Estimates from a network trained on simulations for real and hypothetical materials

We ran ML-r2SCAN+U on Cr4BiOs3O16 [P321] and found that its A^U is 0.39.
We ran ML-r2SCAN shifted to the HSE06 gap on Cs₂Sr(TeO₃)₂ [R3̄m, rhombohedral] and found that its refractive index perpendicular to the c axis at 589 nm is 1.87.
We ran ML-r2SCAN + SOC on Rb₃Y₃ScSbTe₉ [C2, monoclinic] and found that its linear spin-splitting coefficient of the conduction band is 0.1999 eV Å.
When Sr₄CdS₅ [R3m, rhombohedral] is calculated with ML-r²SCAN, the vibrational contribution to the free energy at 1000 K is -417 meV/atom.
When Fe2Co3Ni12As6Pd [P-6m2] is calculated with ML-r²SCAN, the interband contribution to ε2 at 0.75 eV is 48.6.
When CeZr₃Si₂Ag₉Rh₂ [Imm2, orthorhombic] is calculated with ML-r²SCAN, the absorption cross section per unit volume of a small sphere in water from 400 to 700 nm is 15.2 μm²/μm³.
When P4H8N12O6 [P21/c] is calculated with ML-r2SCAN+rVV10, the energy distance from the lowest conduction band to the next is 0.03 eV.
We ran ML-r²SCAN on Ti₂FeIr [P4/mmm, tetragonal] and found that its interband contribution to ε2 at 1 eV is 29.8.
We ran ML-r²SCAN on Na₂HgSiTe₄ [I4̄, tetragonal] (at T = 300 K) and found that its CV per unit volume is 1.11 MJ/(m³ K).
We ran ML-r²SCAN on Zr₄MoIn₃ [P3m1, trigonal] and found that its Drude plasma energy (maximum over directions) is 2.55 eV.
When the Re(0001)–Li₂O(110) interface is calculated with ML-r2SCAN+rVV10 (remark: this method failed a lab check), the adhesion energy Wad (capped at twice the metal's surface energy) is 1.25 J/m^2.
We ran ML-r²SCAN on Sc2(TeO3)3 [P63/m] and found that its transverse sound velocity is 1.85 km s⁻¹.
When the In(101)–YAlO₃(001) interface is calculated with ML-r2SCAN+rVV10 (remark: this method failed a lab check), the contact angle is 63 °.
When Sc₂CuAl [P4/mmm, tetragonal] is calculated with ML-r²SCAN, the Drude plasma energy (maximum over directions) is 4.27 eV.
When TaNi15Ag4 [P4/mmm] is calculated with ML-r²SCAN, the energy gain of the FM state over the most stable alternative spin configuration is 5 meV per magnetic atom.
We ran ML-r²SCAN on KRb₄Be₅P₅ [R3̄m, rhombohedral] and found that its crystallographic density Dx is 2.54 g/cm^3.
When Sr₇Ca₃Zn₂Cd₃Bi₆Sb₄ [C2/m, monoclinic] is calculated with ML-r2SCAN + SOC, the VB spin splitting is 0.00 meV.
When RuInSn₂ [Cmcm, orthorhombic] is calculated with ML-r²SCAN, the elastic constant C13 is 70 GPa.
We ran ML-r2SCAN shifted to the HSE06 gap on SrScGaO₄ [Cmcm, orthorhombic] and found that its Abbe value is 39.7.
We ran ML-r²SCAN on AgMg2BiS4 [P-1] (at 300 K) and found that its phonon thermal diffusivity Dph is 0.58 mm²/s.
We ran ML-r2SCAN+rVV10 on BaNaZnGaTe4 [I-4] and found that its crystallographic density Dx is 5.11 g/cm^3.
We ran ML-r²SCAN on the (112) NiCe₂GeN surface [Cmcm, orthorhombic] and found that its directionally averaged tensile surface stress is 1.04 N/m.
We ran ML-r²SCAN on LaY₂SiO₆ [P1, triclinic] and found that its largest phonon band gap is 136 cm^-1.
When Ca₉Cu₅Si₄Pd₆ [P4/mmm, tetragonal] is calculated with ML-r²SCAN, the B/G is 2.16.
We ran ML-r2SCAN shifted to the HSE06 gap on Na₂In₂B₂P₄O₁₆(OH)₂ [P2₁/c, monoclinic] and found that its birefringence value (Δn) at λ = 589 nm is 0.0180.
We ran ML-r²SCAN on BaCdO₂ [Pnma, orthorhombic] and found that its mass-specific isochoric heat capacity at 298 K is 0.318 J/g·K.
We ran ML-r2SCAN+rVV10 on La₃ReC₄ [C2/m, monoclinic] and found that its tensile modulus is 115 GPa.
When Cs₂SnBr₂F₄ [I4/mmm, tetragonal] is calculated with ML-r2SCAN+rVV10 shifted to the HSE06 gap, the refractive index perpendicular to the c axis at 589 nm is 1.57.
We ran ML-r²SCAN on Ti₄PS₅ [C2/m, monoclinic] and found that its average interband ε₂ between 800 and 2500 nm is 16.9.
We ran ML-r2SCAN + SOC on Pb9O4F10 [Pm] and found that its spin-orbit-induced spin splitting in the conduction band is 34.2 meV.
When Rb₂Sn(PO₄)₂ [P3̄, trigonal] is calculated with ML-r2SCAN + SOC, the linear spin-splitting coefficient of the conduction band is 0.0000 eV Å.
When Zr2Mn2Co3Sb3Mo2 [P1] is calculated with ML-r²SCAN, the DOS spin polarization at EF is 34 %.